monoclinic Ho₂Cs₂Te₄Se₅S (#14) by ML-DFT-HSE06 -> optical dielectric constant 7.30
monoclinic Sc₃NTe₃ (#14) by ML-DFT-r2SCAN -> m_h* 0.35 m0